Estimates for ideal, clean interfaces

Compound  Theory  Remark  Ideal work of separation [J/m2]
P-62m TaN(11-20) on F-43m HfPdSn(100)  estimated r²SCAN+rVV10  this method failed a lab check: work of separation  2.6
Bi₂Al₄O₉(010) on top of PbTe(110)  estimated r²SCAN+rVV10  -  0.4